Estimates, from a fitted model

Columns: ML-estimated energy gap [eV]; ML-estimated shear modulus [gigapascals]
Pr2Ga2SeO9, 4.2 47.5
BaCuInSe3, 1.8 21.2
NaIn0.06Sn0.94SbS4, 1.9 12.6
K2Be2Ge2Se5S2, 2.6 14.0
Rh0.16B1.84O3, 3.4 46.3
Hg3Li12N11Ta3, 2.3 56
Ba0.97Sr0.03Gd2Si3O10, 6.5 45.3
Ga4Ag2Te7, 1.2 18.9
MnBiSO, 1.1 27.8
Na0.5K0.5CdP, 1.2 22.7
LiIn5Te8, 1.1 12.7
In0.62Ga0.38As (F-43m), 0.64 33.6
CdCe2Se4, 1.9 21.5
Co2Se3, 0.32 44.6
Tl3SbSe4, 1.2 7.5
Ba6Ag0.65Sn6.35S16, 1.7 20.9
Sr0.3Mg2.7N2, 3.0 81
Sn0.12P0.88, 0.9 28.9
VIO, 1.7 22.8
Na0.5SiPb1.75S3.2O0.8, 2.4 17.7
As2S1.8Se1.2, 2.1 12.0
K3TiAgS4, 2.4 10.8
CsTi0.18W1.82O6, 3.3 39.4
Ca3Ta2CdO9, 4.4 70